Learned estimates of DFT results for known or invented materials (not calculations)

1. BaPdS (space group P2_13, cubic): ML-r²SCAN+rVV10 electron band mass 1.10 mₑ
2. AgCu (space group Pm-3m, cubic), interchange of one Cu atom and one Ag atom, charge: 0: ML-r2SCAN meta-GGA site-exchange energy for two neighboring atoms 0.17 eV